melt-quenched amorphous La₀.₆₆Si₀.₃₄O₁.₀₇₄N₀.₃₉₇ | ML-r²SCAN (remark: a learned potential made the glass) | per-atom formation energy: -2.9 eV/atom
melt-quenched amorphous Ga₁₃Ge₁₆S₇₁ | ML-r²SCAN+D3 (remark: a learned potential made the glass) | per-atom formation energy: -0.3 eV/atom
melt-quenched amorphous 93.6SiO₂·6.4Y₂O₃ | ML-r²SCAN (remark: a learned potential made the glass) | per-atom formation energy: -3.0 eV/atom
amorphous Si57Hf33Ti10 oxide | ML-r²SCAN (remark: a learned potential made the glass) | per-atom formation energy: -3.1 eV/atom
amorphous Si88La12 oxynitride with 19% N | ML-r²SCAN (remark: a learned potential made the glass) | per-atom formation energy: -2.6 eV/atom
melt-quenched amorphous Ga₁₉Ge₂₁As₁₄Te₄₀Se₆ | ML-r²SCAN+D3 (remark: a learned potential made the glass) | per-atom formation energy: -0.1 eV/atom
melt-quenched amorphous 66.7SiO₂·21.3La₂O₃·12Ta₂O₅ | ML-r²SCAN (remark: a learned potential made the glass) | per-atom formation energy: -3.2 eV/atom
melt-quenched amorphous 77.3SiO₂·12.9La₂O₃·9.8Al₂O₃ | ML-r²SCAN (remark: a learned potential made the glass) | per-atom formation energy: -3.1 eV/atom